Please note that all values here are machine-learned estimates of the indicated method's results, not actual calculations or measurements. Some random noise has been added.

For a system consisting of the interface between Ti(0001) and Ga-terminated 211 MAX-type Ti$_{2}$GaC(0001) containing an amount of B equivalent to 0.43 ML (remark: this method has passed no lab check, and failed one on pairs that react), the ML-predicted r2SCAN+rVV10 work of separation (relaxed, with the impurity staying on whichever surface gives the lower energy) is about 3.4 J/m².
Next is a film of Co(0001) on Sn-terminated orthorhombic perovskite-type SrSnO$_{3}$(010) with 10.2 H atoms per square nanometre at the interface (remark: this method failed a lab check: a work of adhesion's change between two substrates), where ML-predicted r2SCAN+rVV10 puts the relaxed work of separation (cost per unit area of detaching the film, with the impurity on the more favourable face) at 1.0 J/m².
Checked the ML-predicted DFT-r2SCAN interfacial dopant segregation energy for a single In atom replacing Si at the buried interface of Hf$_{0.6}$Mg$_{0.4}$O$_{1.6}$-covered Si(100) (remark: an idealized interface; a learned potential made the glass) and got -0.6 eV.
For reference, the ML-predicted DFT-HSE06 binding energy (positive if they attract) (between neutral defects) for La at a substitutional site adjacent to interstitial Pt in α-Ge is 2.3 eV.
Entry for the Fe_i defect at the buried interface of Re (hcp)-covered Si(111) (remark: an idealized interface): ML-predicted DFT-r2SCAN interface segregation energy = about -2.9 eV.
Our ML-predicted DFT-HSE06 estimate of the binding energy (positive if they attract) (between neutral defects) for interstitial Cu next to interstitial Li in Si2N2O (Cmc21) is 1.8 eV.
Checked the ML-predicted DFT-HSE06 total binding energy (neutral cluster relative to all its separate neutral parts, positive if bound) for a cluster of one N and two S substituted next to a vacancy in diamond-cubic Ge (Fd-3m) and got 6.05 eV.
Q: What is the ML-predicted DFT-HSE06 binding energy of the complex (positive = bound) for neutral defects for S on O's site next to Si on Hf's site in monoclinic HfO2 (P21/c)? A: 2.0 eV.
